Within ML-r2SCAN+rVV10, amorphous Ga₄Se₃₈Si₁₇Te₄₁ (remark: a learned potential made the glass) is found to have an elastic modulus (E) of 16 GPa.
Ag1 Co1 La2 (P2₁/m) was studied in ML-r2SCAN+rVV10, where its formation energy equals -0.1 eV per atom.
Within ML-HSE06+SOC, the interface of ZnCdTe (18.75% Zn) with Hg₀.₃₇₅Cd₀.₆₂₅S₀.₂₅Te₀.₇₅, pseudomorphic on CdTe(001) (remark: this method failed a lab check) is found to have a conduction band offset Ec(second layer) − Ec(first layer) of -0.7 eV.
Within ML-r2SCAN, Cu2 Ga4 Pd8 Sc5 Zn3 (R3̄m) is found to have a rigidity modulus of 32 GPa.
Ba5I2F12 (Pnma) was studied in ML-HSE06, where its predicted Eg equals 3.8 eV.
Be3 Ge3 Mn4 O12 Se1 (P4̄3n) was studied in ML-r2SCAN+U and HSE06, where its electronic part of the relative permittivity (εel) equals 3.2.
The (011̄8) facet of N3 S1 Zr4 (R3̄m) was studied in ML-RPBE, where its energy of hydrogen adsorption with the revised Perdew–Burke–Ernzerhof (RPBE) functional equals -0.3 eV.
Within ML-DD-r2SCANH with spin-orbit coupling, Al2 Be2 Mg1 N4 (P6₃/mmc) is found to have a predicted Eg of 5.2 eV.
ordered TiI₂.₅Br₀.₅ (Amm2) was studied in ML-r2SCAN+U+rVV10, where its predicted Eg equals 1.3 eV.
Ca2 S4 Zr1 (Pnma) was studied in ML-r2SCAN+rVV10, where its effective hole mass equals 1.3 mₑ.
Within ML-r2SCAN, the (100) facet of Ge1 Rh3 (P4/mmm) is found to have a work function φ of 4.6 eV.
A Cr_Sb center in Na3 O6 Sb1 Zn2 (C2/m) was studied in ML-r2SCAN with HSE06 band edges (remark: further charges may be stable), where its (+1/0) charge transition level above the VBM equals 1.1 eV.
Within ML-r2SCAN+rVV10 with HSE06 band edges, cubic GaAs(111)B with a cubic C(111) overlayer is found to have a valence band offset Ev(film) − Ev(substrate) of -0.8 eV.
Within ML-HSE06, Al on Mg's site in Mg2HgCdSe4 (I-42m) (remark: further charges may be stable) is found to have a (+1/0) charge transition level above the VBM of 2.0 eV.
A K_Ba center in Ba1 O1 (Fm3̄m) was studied in ML-DD-RSH-CAM (remark: further charges may be stable), where its (0/-1) charge transition level above the VBM equals 1.2 eV.
Al3Ga32SiPt24 (P-6m2) was studied in ML-r2SCAN, where its predicted Eg equals 0.0 eV.
The (010) facet of Ba1 Fe2 Hg4 (Cmmm) was studied in ML-r2SCAN, where its work function φ equals 3.5 eV.
Within ML-r2SCAN, Ca22Cu4Sn21O31 (P-3m1) is found to have a B0 of 82 GPa.
the interface of InGaAs (37.5% In) with GaAsSb (31.25% Sb), pseudomorphic on AlAs(001) was studied in ML-HSE06+SOC (remark: this method failed a lab check), where its conduction band offset Ec(second layer) − Ec(first layer) equals 0.4 eV.
Ca1 Cr2 S4 (Imma) was studied in ML-HSE06, where its predicted Eg equals 1.9 eV.
Na6CrCl8 (I4/mmm) was studied in ML-r2SCAN+U+rVV10, where its rigidity modulus equals 15 GPa.
Within ML-r2SCAN, As6 Cu2 Li1 S18 Tb3 (I4̄m2) is found to have an effective hole mass of 3 mₑ.
As3 C12 F32 N12 Os1 (P1) was studied in ML-r2SCAN, where its B0 equals 10 GPa.
Within ML-r2SCAN, TiCu5Te2 (I4/mmm) is found to have a predicted Eg of 0.0 eV.